Estimated by a model fitted to DFT

Compound & Space group & Case & Method & Result \\
\hline
ZrO2 & P42/nmc & Sb migration by the interstitial mechanism, tetragonal, charge +1 & estimated r2SCAN & migration barrier 1.27 eV \\
3C-SiC & - & Co on interstitial sites in the 0 charge state & surrogate HSE06 & diffusion barrier 1.81 eV \\
CaF2 & - & interstitially diffusing Pd carrying total charge +2, fluorite-type & ML-predicted r2SCAN & activation energy for migration 2.03 eV \\
BAs & F-43m & substitutional Ca on the B sublattice diffusing with a B vacancy in the -4 charge state, zinc-blende & ML-predicted r2SCAN & diffusion barrier 3.77 eV \\
Al2O3 & C2/m & diffusing Ni interstitials with charge +1, θ-phase & ML-predicted r2SCAN & migration barrier 0.17 eV \\
wurtzite ZnO & - & Ti interstitial [+4] & ML-r2SCAN & long-range migration barrier 1.39 eV \\
zinc-blende ZnS & - & -2 state of Zn-site Be with an adjacent Zn vacancy & ML-r2SCAN & activation energy for migration 1.54 eV \\
Si3N4 & P63/m & interstitial Se diffusion, β-phase, charge 0 & ML-estimated HSE06 & migration energy 0.33 eV \\